Machine-learning estimates, not calculations

cubic FeCo (110)/hexagonal K3As (10-10) stack
functional: estimated r²SCAN+rVV10
remark: this method failed a lab check: work of separation
work of separation: 0.6 J/m²

Re (0001) deposited on TiB (101)
functional: estimated r²SCAN+rVV10
remark: this method has passed no lab check, and failed one on pairs that react
work of separation: 4.5 J/m²

fcc Pt (100)/rhombohedral AlF3 (11-20) stack
functional: estimated r²SCAN+rVV10
remark: this method failed a lab check: work of separation
work of separation: 0.3 J/m²

TaN (10-10) (P-6m2)/cubic NaBr (100) stack
functional: estimated r²SCAN+rVV10
remark: this method failed a lab check: work of separation
work of separation: 0.3 J/m²

cubic FeRh (100)/cubic Li2Te (110) stack
functional: estimated r²SCAN+rVV10
remark: this method failed a lab check: work of separation
work of separation: 1.3 J/m²

R3m Sb2TeSe2(0001) on P2/c ScTaO4(010)
functional: estimated r²SCAN+rVV10
work of separation: 0.3 J/m²

R-3m Y2C(0001) on Cmcm BaPdS2(110)
functional: estimated r²SCAN+rVV10
remark: this method failed a lab check: work of separation
work of separation: 2.9 J/m²

tetragonal Nb5Se4 (100)/pyroxene-type BiGaO3 (100) stack
functional: estimated r²SCAN+rVV10
remark: this method failed a lab check: work of separation
work of separation: 0.6 J/m²

hexagonal TaS2 (0001)/rhombohedral B13C2 (0001) stack
functional: estimated r²SCAN+rVV10
work of separation: 2.3 J/m²

orthorhombic P (010)/cubic CeO2 (111) stack
functional: estimated r²SCAN+rVV10
work of separation: 0.6 J/m²

Fm-3m Co2FeAl(111) on Pm-3m PrMg(111)
functional: estimated r²SCAN+rVV10
work of separation: 3.2 J/m²

α-V2C (110)/tetragonal Nb5Si3 (110) stack
functional: estimated r²SCAN+rVV10
work of separation: 4.8 J/m²